EuBe2F6 (space group P6_3) by ML-DFT (r2SCAN) → hole mass 48 m_e
YMgTiN3 (space group Pnma), temperature: 300 by ML-DFT (r2SCAN) → mean lattice thermal conductivity with one isotope of each element at 300 K by the Boltzmann equation in r2SCAN 9.1 W/(m K)
HfMgTi4GaCo5(10-14) slab (space group R-3m) by ML-DFT (r2SCAN) → work function 3.67 eV
Zn9Hg12GeF46 (space group P-421c) by ML-DFT (r2SCAN) → hole mass 7.2 m_e
fcc Au(111)/α-GaGeTe(0001) by ML-r2SCAN+rVV10 (remark: this method failed a lab check) → work of separation 0.62 J/m²
Na2Mg3Pb2 (space group P-4m2) by ML-DFT (r2SCAN) → shear modulus 18.7 GPa
ZnTe(001)/Pt3Si interface by ML-DFT (r2SCAN) → interface energy 0.78 J/m²
BeMgSi2As4 (space group I-4) by ML-r2SCANh → static dielectric constant 10.5
cubic NaCl(100)/trigonal TiS2(0001) heterojunction by ML-r2SCAN+rVV10 with HSE06 band edges → valence offset (film less substrate) -1.46 eV
rhombohedral SrSn2As2(0001)/palmierite-type Ba3P2O8(0001) interface by ML-r2SCAN+rVV10 with HSE06 band edges (remark: this method failed a lab check) → electron barrier 4.69 eV
Fm-3m CaO(100) on P43212 ZnP2(001) by ML-r2SCAN+rVV10 with HSE06 band edges → valence offset (film less substrate) -1.62 eV
AlGaAs2(110)/ZrZn2 interface by ML-r2SCAN with HSE06 band edges (remark: this method failed a lab check) → electron barrier 0.74 eV
amorphous SiO2/HfO2 with a dipole layer of Pm oxide (10.9×10¹⁴ cations/cm²) by ML-DFT (r2SCAN) (remark: a learned potential made the glass; this method failed a lab check; the HfO2 is largely crystalline) → threshold shift -0.546 V
glassy Ge18Sb40Se27Te15 by ML-DFT (r2SCAN) (remark: a learned potential made the glass) → static dielectric constant 32.5
Pr4Ti3O12 (space group R-3) by ML-DFT (r2SCAN) → mean linear thermal expansion at 300 K 10.3 ppm/K
Ca2Cu2Ga (space group Immm) by ML-DFT (r2SCAN) → bulk modulus 55 GPa
Na3Sn2BrF6 (space group R-3c), antisite Sn on the Na sublattice, defect formation energy minimized over growth conditions by ML-r2SCAN with HSE06 band edges (remark: further charges may be stable) → formation energy with Fermi level in mid gap 1.04 eV
β-(Al0.25Ga0.75)2O3/β-Al1.25In0.25Ga0.5O3 interface, coherently strained to (010)-oriented β-Al1.5Ga0.5O3 by an ML model of a dielectric-dependent hybrid+SOC (remark: this method failed a lab check) → electron barrier from the first layer into the second 0.21 eV
Rb2Si2O3Se2 (space group P-43m), temperature: 300 by ML-DFT (r2SCAN) → mean lattice thermal conductivity with one isotope of each element at 300 K by the Boltzmann equation in r2SCAN 0.56 W/(m K)
Sb2O3(100)–Rh(111) interface by ML-r2SCAN+rVV10 with HSE06 band edges → electron barrier 1.46 eV
Sr4La8Ag3Au6 (space group P-1) by ML-DFT (r2SCAN) → plasma frequency 1.87 eV
Co2CuSn8Pd (space group P4/mmm), (001) surface by ML-DFT (r2SCAN) → work function 4.34 eV
glassy Ge49Si20S31 by an ML model of a learned potential → density 3.51 g/cm³
La2BiTe (space group R-3m) by ML-r2SCAN+rVV10 → shear modulus 30.0 GPa